Estimates for ideal, clean interfaces

Within estimated r²SCAN+rVV10, an Ag (100)/AlInAs2 (112) [zincblende (110)] stack (remark: this method failed a lab check: work of separation) is found to have a work of separation of 1.19 J/m².

R3m KNO3(11-20) on P-3m1 Sm2O2S(0001) was studied in estimated r²SCAN+rVV10, where its work of separation equals 0.66 J/m².

Within estimated r²SCAN+rVV10, a TaAs (001)/V3Sn (100) stack is found to have a work of separation of 4.75 J/m².

Within estimated r²SCAN+rVV10, an InAs (110)/RbI (110) stack is found to have a work of separation of 0.26 J/m².

P-3m1 Er2O2Se(0001) on Fm-3m PbTe(100) was studied in estimated r²SCAN+rVV10, where its work of separation equals 0.51 J/m².

P21/c MoO2(100) on Pm-3m TbHg(100) was studied in estimated r²SCAN+rVV10, where its work of separation equals 3.65 J/m².

a CuAu3 (100)/BaGeO3 (001) stack was studied in estimated r²SCAN+rVV10 (remark: this method failed a lab check: work of separation), where its work of separation equals 0.82 J/m².

Ce(001) on ReB2(10−10) (rhenium diboride structure) was studied in estimated r²SCAN+rVV10 (remark: this method has passed no lab check, and failed one on pairs that react), where its work of separation equals 4.09 J/m².

Within estimated r²SCAN+rVV10, a Cu (111)/Rh (111) stack is found to have a work of separation of 4.04 J/m².

Within estimated r²SCAN+rVV10, a PdTe (10-10)/NaBr (100) stack (remark: this method failed a lab check: work of separation) is found to have a work of separation of 0.22 J/m².

a V3Si (100)/Pt3Si (10-1) stack was studied in estimated r²SCAN+rVV10, where its work of separation equals 4.55 J/m².

a BaGeO3 (001)/InN (11-20) stack was studied in estimated r²SCAN+rVV10, where its work of separation equals 0.78 J/m².

I4/mmm Gd2BiO2(001) on Pm-3m Ca3PN(110) was studied in estimated r²SCAN+rVV10 (remark: this method failed a lab check: work of separation), where its work of separation equals 1.63 J/m².

Within estimated r²SCAN+rVV10, a Pt2Ge (10-10)/PdGe (111) stack is found to have a work of separation of 2.81 J/m².

Within estimated r²SCAN+rVV10, a VB (010)/IrGe (001) stack is found to have a work of separation of 4.65 J/m².

Within estimated r²SCAN+rVV10, a Rh (110)/Ni3S2 (10-11) stack is found to have a work of separation of 2.97 J/m².